Ir (001)/rock salt-type ZrN (001)
functional: ML-r2SCAN+rVV10
spacing: 2.28 Å

V5CrP2C2 in P-62m
functional: ML-r2SCAN
magnetic moment: 0.001 μB/atom

Hf8O3N2 in C2/m
functional: ML-r2SCAN
lowest plasma frequency: 2.02 eV

Sc3GaS6 in Cmc2_1
functional: ML-HSE06
estimated band gap with spin-orbit coupling: 2.63 eV

Bi3PtO7 in Cmcm
functional: ML-r2SCAN
Debye temperature: 326 K

Mn2Ni5Sn in Pbam
functional: ML-r2SCAN
states at Fermi level: 0.381 per eV per atom

Zr3TiC2Se2 in P3m1
functional: ML-r2SCAN
resistivity times mean free path: 34.2 ×10⁻¹⁶ Ω m²

Hf4LiC2Sb in P-6m2
functional: ML-r2SCAN
interband ε2 (1.5 eV): 22.7

Ba2RhTaO6 in I4/m
functional: ML-r2SCAN shifted to the HSE06 gap
refractive index at 589 nm (along c): 2.35

Pd7GaP2 in P-31m
functional: ML-r2SCAN
reflectance (650 nm): 57.4 %

Ga2Pd14Te9 in P4_2mc
functional: ML-r2SCAN
lowest plasmon: 15.9 eV

cesium iodate (CsIO3) in R3c
functional: ML-r2SCAN
mean phonon frequency: 268 cm-1

Pt4Si in P-4m2
functional: ML-r2SCAN
cohesive energy: 5.96 eV/atom

RbBr·H2O(011) surface in Pmma
functional: ML-r2SCAN
filled surface states above valence top: 0.312 eV

CaPtGaH2 in P6_3/mmc, neutral Ca vacancy defect (Vac_Ca)
functional: ML-r2SCAN
change of the net moment by a vacancy: -0.003 μB

Nb5Si2Sb in Pnnm
functional: ML-r2SCAN
elastic constant (C13): 115 GPa